Properties predicted by machine learning for materials that may not exist (not calculations):

Q: What does an ML model of a dielectric-dependent hybrid + spin-orbit coupling give for a KTaO3/SrHfO3 heterostructure, strained to PbZr0.25Hf0.75O3 (001) (remark: this method failed a lab check)?
A: The electron barrier from the first layer into the second is 2.4 eV.

Task: estimate the ML-r²SCAN result for the neutral O vacancy in SnGa6Ti3Sr2O19 [Pbam] (in the oxygen-rich limit).
Answer: defect formation energy 4.2 eV